Learned estimates of DFT results for real and hypothetical materials (not simulated directly).

In0.125Ga0.875As0.125Sb0.875–In0.5625Al0.4375As0.75Sb0.25 heterointerface, strained to InP (110)
functional: ML-HSE06 + SOC
remark: this method failed a lab check
electron barrier from the first layer into the second: -0.1 eV

InGaAs (In content 93.75%)–InP heterointerface, strained to InP (110)
functional: ML-HSE06 + SOC
remark: this method failed a lab check
electron barrier from the first layer into the second: 0.4 eV

SiGe (Ge content 46.875%)–SiGe (Ge content 56.25%) heterointerface, strained to Si0.25Ge0.75 (110)
functional: ML-HSE06 + SOC
remark: this method failed a lab check
electron barrier from the first layer into the second: 0.1 eV

GaAsSb (Sb content 68.75%)–ZnSeTe (Te content 50%) heterointerface, strained to In0.0625Ga0.9375As (001)
functional: ML-HSE06 + SOC
remark: this method failed a lab check
electron barrier from the first layer into the second: 0.2 eV

InGaAs (In content 68.75%)–GaAsSb (Sb content 6.25%) heterointerface, strained to GaAs (001)
functional: ML-HSE06 + SOC
remark: this method failed a lab check
electron barrier from the first layer into the second: 0.5 eV

In0.0625Al0.625Ga0.3125As0.875Sb0.125–In0.25Ga0.75P0.5Sb0.5 heterointerface, strained to In0.25Ga0.75As (110)
functional: ML-HSE06 + SOC
remark: this method failed a lab check
electron barrier from the first layer into the second: -0.2 eV

Hg0.6875Mg0.3125Se0.1875Te0.8125–CdMgTe (Cd content 25%) heterointerface, strained to CdTe (001)
functional: ML-HSE06 + SOC
remark: this method failed a lab check
electron barrier from the first layer into the second: 1.4 eV

In0.1875Al0.3125Ga0.5N/In0.1875Ga0.8125N on Mg0.1875Zn0.8125O(0001)
functional: ML-HSE06 + SOC
remark: this method failed a lab check
electron barrier from the first layer into the second: -0.4 eV

In0.1875Al0.6875Ga0.125N–InAlN (In content 31.25%) heterointerface, strained to GaN (0001)
functional: ML-HSE06 + SOC
remark: this method failed a lab check
electron barrier from the first layer into the second: -0.4 eV

CdSe–Cd0.1875Mg0.8125Se0.8125Te0.1875 heterointerface, strained to InP (001)
functional: ML-HSE06 + SOC
remark: this method failed a lab check
electron barrier from the first layer into the second: 1.0 eV

In0.75Ga0.25As0.4375P0.5625–InAlAs (In content 56.25%) heterointerface, strained to InP (001)
functional: ML-HSE06 + SOC
remark: this method failed a lab check
electron barrier from the first layer into the second: 0.3 eV

In0.1875Ga0.8125As/Zn0.5625Cd0.4375Te on Zn0.0625Cd0.5625Mg0.375Se(001)
functional: ML-HSE06 + SOC
remark: this method failed a lab check
electron barrier from the first layer into the second: 1.1 eV

InGaAs (In content 31.25%)–In0.3125Al0.4375Ga0.25As0.75P0.25 heterointerface, strained to GaAs (001)
functional: ML-HSE06 + SOC
remark: this method failed a lab check
electron barrier from the first layer into the second: 0.5 eV

In0.0625Al0.5Ga0.4375Sb–MgSe heterointerface, strained to In0.125Al0.875Sb (110)
functional: ML-HSE06 + SOC
remark: this method failed a lab check
electron barrier from the first layer into the second: -0.3 eV

AlN–InAlN (In content 25%) heterointerface, strained to Al0.5Ga0.5N (10−10)
functional: ML-HSE06 + SOC
remark: this method failed a lab check
electron barrier from the first layer into the second: -1.2 eV

AlAs0.5Sb0.5/AlAs0.75Sb0.25 on Ge(110)
functional: ML-HSE06 + SOC
remark: this method failed a lab check
electron barrier from the first layer into the second: 0.0 eV

In0.3125Ga0.6875As0.1875Sb0.8125/In0.8125Al0.1875P on InP(001)
functional: ML-HSE06 + SOC
remark: this method failed a lab check
electron barrier from the first layer into the second: 0.0 eV

AlAsSb (Sb content 37.5%)–GaAsP (P content 18.75%) heterointerface, strained to InP (001)
functional: ML-HSE06 + SOC
remark: this method failed a lab check
electron barrier from the first layer into the second: -0.5 eV

Zn0.375Cd0.625Se/InAs0.4375P0.5625 on In0.5625Al0.4375As(001)
functional: ML-HSE06 + SOC
remark: this method failed a lab check
electron barrier from the first layer into the second: -0.1 eV

CdSTe (Te content 25%)–In0.125Al0.875P0.1875Sb0.8125 heterointerface, strained to ZnS0.0625Te0.9375 (001)
functional: ML-HSE06 + SOC
remark: this method failed a lab check
electron barrier from the first layer into the second: 1.0 eV

InAs–In0.1875Al0.8125As0.5Sb0.5 heterointerface, strained to In0.5Ga0.5As (001)
functional: ML-HSE06 + SOC
remark: this method failed a lab check
electron barrier from the first layer into the second: 1.1 eV

AlGaAs (Al content 81.25%)–In0.125Ga0.875As0.75Sb0.25 heterointerface, strained to GaAs (001)
functional: ML-HSE06 + SOC
remark: this method failed a lab check
electron barrier from the first layer into the second: -0.3 eV

In0.5625Al0.4375As0.75Sb0.25–In0.9375Ga0.0625P0.3125Sb0.6875 heterointerface, strained to GaSb (001)
functional: ML-HSE06 + SOC
remark: this method failed a lab check
electron barrier from the first layer into the second: -0.1 eV

In0.375Al0.4375Ga0.1875As–GaAsSb (Sb content 43.75%) heterointerface, strained to InP (001)
functional: ML-HSE06 + SOC
remark: this method failed a lab check
electron barrier from the first layer into the second: 0.0 eV

InGaP (In content 43.75%)–GaAsSb (Sb content 68.75%) heterointerface, strained to InAs (110)
functional: ML-HSE06 + SOC
remark: this method failed a lab check
electron barrier from the first layer into the second: 0.3 eV

Al0.75Ga0.25As/ZnSe0.8125Te0.1875 on InP(110)
functional: ML-HSE06 + SOC
remark: this method failed a lab check
electron barrier from the first layer into the second: -0.3 eV

AlGaP (Al content 93.75%)–InGaP (In content 50%) heterointerface, strained to AlAs (001)
functional: ML-HSE06 + SOC
remark: this method failed a lab check
electron barrier from the first layer into the second: 0.4 eV

Hg0.5625Zn0.375Mg0.0625S0.625Se0.125Te0.25–AlSb heterointerface, strained to GaSb (001)
functional: ML-HSE06 + SOC
remark: this method failed a lab check
electron barrier from the first layer into the second: 1.4 eV

GaAsSb (Sb content 93.75%)–Al0.0625Ga0.9375As0.3125Sb0.6875 heterointerface, strained to In0.25Ga0.75Sb (001)
functional: ML-HSE06 + SOC
remark: this method failed a lab check
electron barrier from the first layer into the second: -0.2 eV

InAs/In0.8125Al0.1875As0.75Sb0.25 on InP(110)
functional: ML-HSE06 + SOC
remark: this method failed a lab check
electron barrier from the first layer into the second: 0.3 eV

GaN/Cd0.1875Zn0.8125O on ZnO(0001)
functional: ML-HSE06 + SOC
remark: this method failed a lab check
electron barrier from the first layer into the second: -0.8 eV

InAlP (In content 93.75%)–In0.1875Al0.8125As0.8125Sb0.1875 heterointerface, strained to AlAs (110)
functional: ML-HSE06 + SOC
remark: this method failed a lab check
electron barrier from the first layer into the second: 0.1 eV